Estimates for ideal, clean interfaces

compound & method & work per unit area to separate the interface into two free surfaces [J m-2] \\
\hline
V6Si5(011) on Ti(10-10) & ML-estimated r2SCAN+rVV10 & 4.44 \\